Surrogate-model predictions

Compound & Case & Functional & Remark & Result \\
\hline
monoclinic HfO2 & sulfur on the oxygen site paired with a potassium interstitial & ML-estimated HSE06 & shallow levels aren't counted & transition level above valence band (+3/+1) 1.85 eV \\
4H-SiC & Ga substituting for C paired with interstitial Co & ML-predicted HSE06 & shallow levels aren't counted & thermodynamic 0/-1 level above the valence band 3.07 eV \\